These calculated values have been blurred a little, so none is exact.

Question: For the complex formed by a substitutional lithium impurity at the aluminum site and a substitutional scandium impurity at the aluminum site (Li_Al–Sc_Al) in wurtzite AlN (P63mc), what is the binding energy (positive if they attract) (between neutral defects) in approximate HSE06? Answer: -0.1 eV.
Result for As substituting for Ge or Si at the Si0.5Ge0.5/Si(110) heterointerface (1.19×10¹⁴ per cm²) (remark: the alloy is an ordered stand-in), approximate r2SCAN level, segregation energy (from the interior of Si0.5Ge0.5): about 0.0 eV.
The short answer is that the approximate r2SCAN lowest energy found relative to the nearest pair (charge -1, 4.34 Å apart) for the complex formed by a substitutional fluorine impurity at the oxygen site and a substitutional magnesium impurity at the hafnium site (F_O–Mg_Hf) in HfO2 (Pca21) is about 0.55 eV.
In the case of the complex formed by a gallium substitutional and a gallium substitutional (Ga_Ge–Ga_Ge) in diamond-cubic Ge (remark: Ga_Ge–Ga_Ge(0) may not be converged; Ga_Ge–Ga_Ge(-1) may not be converged), the transition level below conduction band (0/-1) from approximate HSE06 is about 0.39 eV.
Q: What is the approximate r²SCAN (VASP, unrelaxed) segregation energy from the bulk for As in a void of the film (site 2, with 2 Ti and 6 Si as neighbours) at a contact of amorphous Ti0.50Si0.50 on Si, sample 1? A: 3.0 eV.
